Surrogate-model predictions

formula	theory	remark	result
Ce(111) on TiO2(101) (anatase structure)	estimated r2SCAN+rVV10	this method failed a lab check: a work of adhesion's change between two substrates	ideal work of separation (W_sep) 2.23 J/m2
film of RbGeI₃ (100) on LiBr (100)	estimated r2SCAN+rVV10	-	separation work 0.18 J/m2
film of Ni₂B (101) on La₂O₂Te (102)	estimated r2SCAN+rVV10	this method failed a lab check: work of separation	separation work 1.25 J/m2
film of PtAl (110) on BeSiN₂ (010)	estimated r2SCAN+rVV10	this method failed a lab check: work of separation	separation work 2.19 J/m2